orthorhombic V12CoSn3 (Pmmm, no. 47) by ML-r²SCAN → intraband plasma frequency 1.74 eV